ML estimates (not simulated directly)

[ML-DFT (r2SCAN)] A15 W, dilute Pd impurity: ΔH_sol (elemental solute reference) = 0.7 eV
[ML-DFT (r2SCAN)] hexagonal Re [#194], dilute Pt impurity: ΔH_sol (elemental solute reference) = -0.4 eV
[ML-DFT (r2SCAN)] cubic Zn [#223], dilute Ir impurity: ΔH_sol (elemental solute reference) = -0.7 eV
[ML-DFT (r2SCAN)] cubic Mg [#225], dilute Ir impurity: ΔH_sol (elemental solute reference) = -1.0 eV
[ML-r2SCAN+rVV10] P [P63/mmc], dilute Ni solute: ΔH_sol (elemental solute reference) = 0.6 eV
[ML-DFT (r2SCAN)] hexagonal Al [#194], dilute Ba impurity: ΔH_sol (elemental solute reference) = 2.8 eV
[ML-DFT (r2SCAN)] fcc Pt, dilute Zn impurity: ΔH_sol (elemental solute reference) = -1.6 eV
[ML-DFT (r2SCAN)] cubic Mo [#229], dilute Ge impurity: ΔH_sol (elemental solute reference) = 0.0 eV
[ML-DFT (r2SCAN)] tetragonal Sn [#141], dilute Si impurity: ΔH_sol (elemental solute reference) = 0.9 eV
[ML-DFT (r2SCAN)] hexagonal Mn [#194], dilute Sr impurity: ΔH_sol (elemental solute reference) = 3.0 eV
[ML-DFT (r2SCAN)] cubic Ir [#225], dilute Au impurity: ΔH_sol (elemental solute reference) = 1.4 eV
[ML-DFT (r2SCAN)] fcc Pd, dilute Al impurity: ΔH_sol (elemental solute reference) = -2.7 eV
[ML-DFT (r2SCAN)] fcc Ga, dilute Ti impurity: ΔH_sol (elemental solute reference) = -1.1 eV
[ML-DFT (r2SCAN)] cubic Cr [#229], dilute Ru impurity: ΔH_sol (elemental solute reference) = 0.4 eV
[ML-DFT (r2SCAN)] Fe [Pm-3n], dilute Zr solute: ΔH_sol (elemental solute reference) = 0.6 eV